Compound  Symmetry  System  Functional  Remark  Result
HfTi3O8  P2  -  ML-r2SCANh  -  total (electronic + ionic) dielectric constant 49
indium orthotantalate  P2/c  Cr at the Ta position (Cr_{Ta})  ML-HSE06  further charges may be stable  (0/1-) thermodynamic transition level above the valence band edge 1.9 eV
elemental rhodium  Fm-3m  Ge as a dilute alloying solute  ML-r2SCAN  -  enthalpy of dissolution of the solute from its elemental form -0.8 eV
Si0.89Al0.11OxNy glass (N/(N+O) = 0.19)  -  -  an ML model of a learned potential  -  volumetric mass density 2.4 g/cc
B0.55Ti0.45OxNy glass (N/(N+O) = 0.49)  -  -  ML-r2SCAN+rVV10  a learned potential made the glass  energy of formation ΔEf -2.0 eV per atom
Co6Pd3Ca2  Cmmm  -  ML-r2SCAN  -  bulk elastic modulus 112 GPa
AlN(11-20)/ZrS2(0001) stack  -  -  ML-r2SCAN+rVV10 with HSE06 band edges  -  VBO (AlN − ZrS2) 0.0 eV
Mo36N19  C2/m  (31-1) face  ML-r2SCAN  -  ΔE_NH3* (r2SCAN) -1.3 eV
WTi  Fd-3m  (110) face  ML-r2SCAN  -  surface energy 2.5 J/m^2
Mg8RbK8Cs3Cl28  R3  -  ML-HSE06  -  estimated bandgap 6.2 eV
La4NiSn2P2Pd3  P-6m2  -  ML-r2SCAN  -  plasma frequency ωp 2.7 eV
Zn2KBO4  P21/c  -  ML-r2SCAN  -  mean κ_lat at room temperature with no phonon–isotope scattering (r2SCAN phonon BTE) 1.6 W/m·K
Sc3CoC4/O-terminated diamond(111)  -  -  ML-r2SCAN with HSE06 band edges  this method failed a lab check  n-type barrier height 3.8 eV
Zr3HfSi4  Pm  -  ML-r2SCAN  -  estimated bandgap 0.0 eV
YAgSeF2  P4/mmm  -  ML-HSE06  -  estimated bandgap 1.8 eV
La3Cu4Zn7  C2/m  -  ML-r2SCAN  -  bulk elastic modulus 76 GPa
SiMo4P6O29  P21/m  (10-1) face  ML-r2SCAN  -  surface energy 0.6 J/m^2
Ga7YGd24O48  Cm  -  ML-r2SCAN  -  estimated bandgap 4.1 eV
interface between crystalline IrW and HfO2  -  -  ML-r2SCAN  a learned potential made the glass; this method failed a lab check  EWF 4.4 eV
S in hcp Co at 600 K  -  -  ML-r2SCAN  -  grain boundary segregation free energy -1.0 eV
ZnVK4Cl8  I4/mmm  -  ML-r2SCAN+U+rVV10  -  effective hole mass 13 m_e
Ag8SeF6  R-3  -  ML-TASK  -  estimated bandgap 0.7 eV
film of Ir(111) on BaO-terminated cubic perovskite-type BaSnO3(001)  -  -  ML-r2SCAN+rVV10 with HSE06 band edges  -  n-type barrier height 0.3 eV
BeAl2O4(010)/ZnCr2O4(100) stack  -  -  ML-r2SCAN+rVV10 with HSE06 band edges  -  VBO (BeAl2O4 − ZnCr2O4) -1.3 eV
AlMgGeN3  Cc  missing N atom (v_{N})  ML-HSE06  further charges may be stable  (1+/0) thermodynamic transition level above the valence band edge 3.4 eV
CaBr2(110)/BP(111)B interface  -  -  ML-r2SCAN+rVV10  this method failed a lab check  interface separation energy 0.3 J/m^2
TaNi2Ga/AlSb(001)  -  -  ML-r2SCAN  -  interface energy per unit area 0.8 J/m^2
film of Au(111) on scheelite-type SrMoO4(001)  -  -  ML-r2SCAN+rVV10  this method failed a lab check  work of interfacial separation per unit area 0.5 J/m^2
Pm-3m NbIr3(100) on I4/mmm Ca4As2O(001)  -  -  ML-r2SCAN+rVV10  this method failed a lab check  interface separation energy 2.0 J/m^2
MoZn2MgN4  I-42m  (103) face  ML-r2SCAN  -  ionisation energy 4.9 eV
GaGd3O6  Cmc21  -  ML-r2SCAN+rVV10  -  effective hole mass 2.5 m_e
Pt(001) on SiO2(100) (rutile structure)  -  -  ML-r2SCAN+rVV10  this method failed a lab check  work of interfacial separation per unit area 0.4 J/m^2